Surrogate-model predictions

crystal; space group; case; method; remark; result
YOF; R-3m; vanadium migration by the interstitial mechanism, rhombohedral, charge +3; surrogate r²SCAN; -; migration barrier 2.05 eV
4H-SiC; -; interstitial Co atom with one Si atom in place of a host C atom as its nearest neighbour; estimated HSE06; -; binding energy of the complex formed via Si_C(+1) + Co_i(+2) → Si_C–Co_i(+3) 0.71 eV
Al2O3; C2/m; Na migration by the vacancy mechanism, θ-phase, on Al's site, paired with a vacancy of Al, charge -5; ML-predicted r2SCAN; -; activation energy for migration 2.69 eV
anatase TiO2; -; F_i-Mn_i pair; estimated HSE06; -; binding energy for E_F pinned at mid-gap 0.52 eV
wurtzite GaN; P63mc; single Ga vacancy directly beside substitutional Br on the N site; estimated HSE06; shallow levels aren't counted; thermodynamic charge transition level (0/-1) from the valence band 1.67 eV
HfSiO4; -; interstitial W with charge +3, zircon-type; ML-r2SCAN; -; activation energy for migration 1.09 eV
monoclinic HfO2; -; nearest-neighbour pair of interstitial Na and interstitial Na; ML-estimated HSE06; -; neutral-state association energy 0.59 eV
β-Ga2O3; -; 1NN complex of one Zn atom in place of a host Ga atom with Cu occupying one Ga site; ML-predicted HSE06; -; binding energy (positive if they attract) (Cu_Ga(-2) + Zn_Ga(-1) → Cu_Ga–Zn_Ga(-3)) -0.69 eV